Estimates, from a fitted model

# ML-estimated band gap [eV]; ML-estimated thermal conductivity [W/(m K)]; ML-estimated melting point T_m [kelvin]; ML-estimated shear modulus μ [GPa]; ML-estimated formation enthalpy per atom [eV/atom]
CsSbTe1.4Se0.6: 0.73, 0.434, 840, 9, -0.64
RbPbI1.29Br1.71: 2.3, 0.271, 708, 7.2, -1.24
Sr0.1Ba0.9Nb2O6: 3.4, 1.87, 1873, 60, -3.06
NaP3PbSe6: 1.7, 0.73, 776, 13, -0.35
Cd7Te3Se4: 1.4, 3.02, 1382, 15, -0.62
NaFe(SO4)2: 2.6, 3.56, 937, 31, -1.73
Cs2NaHoCl6: 7.1, 0.77, 1089, 12, -2.50
H6C2CrO2: 3.6, 2.81, 541, 12, -0.64
SnGaAgSe4: 1.6, 0.85, 1017, 17, -0.49
SnCu2BeS4: 1.7, 3.59, 1325, 35, -0.64
Dy0.06O2Tb1.94Te (space group No. 139): 2.1, 3.39, 2234, 41, -3.24
Si0.31Mo0.69Se0.6S1.4: 1.7, 8.3, 1314, 29, -0.82
Cs1.88K0.12CuCl4 (space group No. 123): 2.0, 0.75, 675, 5.9, -1.69
Zr2FeMgO6: 2.4, 3.59, 2003, 77, -3.16
MnMg3Te4: 2.9, 2.95, 1335, 13, -0.92
As1.9Ru0.1O3: 2.3, 2.74, 758, 16, -1.34
GaSb0.11As0.89: 1.1, 13.2, 1321, 44, -0.38
Pt2Sc2O7: 2.1, 10.8, 1940, 100, -2.15
Zr3Pr2K2Se10: 1.3, 1.10, 1441, 18, -1.75
Ba1.96Sr0.04Ca2P2O: 1.4, 1.15, 1697, 33, -1.82
Mg0.14Al0.7P0.86S0.3: 1.9, 3.13, 1573, 41, -0.84
K3Mg6Sb7Sr3: 1.0, 2.00, 1264, 19, -0.80
K3As0.98P0.02 (space group No. 194): 0.9, 1.16, 1013, 6.8, -0.46
CH6NGeI3: 1.6, 1.11, 493, 5.6, -0.28
B2TeH6I2: 3.6, 1.49, 454, 5.0, -0.21
LaZn3Sb3: 0.07, 1.94, 1169, 29, -0.49
LaZn2Te5Au2: 0.70, 0.70, 1167, 19, -0.65
RbCo2BCl2O3: 3.8, 2.54, 1061, 15, -1.82
NaSbPb2S10: 1.9, 0.68, 779, 13, -0.38
AlNi3Na6H15: 2.8, 2.50, 717, 19, -0.24
B0.1Ga0.9As (space group F-43m): 1.4, 9.0, 1338, 49, -0.35
CsY0.94Lu0.06ZnSe3: 2.5, 0.94, 1502, 16, -1.64